Properties predicted by machine learning for known or invented materials (not simulated directly).

| crystal | space group | functional | shear modulus [GPa] |
|---|---|---|---|
| La4Co4BiW3O20 | P-1, No. 2 | ML-r2SCAN+U | 53 |
| Se3Cd2Sb4 | C2/m | ML-r2SCAN+rVV10 | 16 |
| intermetallic Hf5Ga3 | P63/mcm, No. 193 | ML-DFT-r2SCAN | 80 |
| SrCaBN2H | Pnma, No. 62 | ML-DFT-r2SCAN | 29 |
| SrCu3Rh2Cr2O12 | Pn-3, No. 201 | ML-DFT-r2SCAN | 105 |
| CaMg14AlAg4Bi2 | P6/mmm | ML-DFT-r2SCAN | 26 |
| intermetallic HfPd12W3 | Cmmm, No. 65 | ML-DFT-r2SCAN | 92 |
| barium strontium iridium oxide (BaSr2IrO5) | Immm, No. 71 | ML-DFT-r2SCAN | 61 |
| potassium sodium silver arsenide (KNa3Ag2As2) | Pm, No. 6 | ML-DFT-r2SCAN | 15 |
| potassium thallium antimonide (K2TlSb) | Fm-3m, No. 225 | ML-r2SCAN+rVV10 | 13 |
| BaCd2Ag2Sn4F20 | P42/nnm, No. 134 | ML-DFT-r2SCAN | 19 |
| Ti6Al2Ge4C3 | C2/c, No. 15 | ML-DFT-r2SCAN | 98 |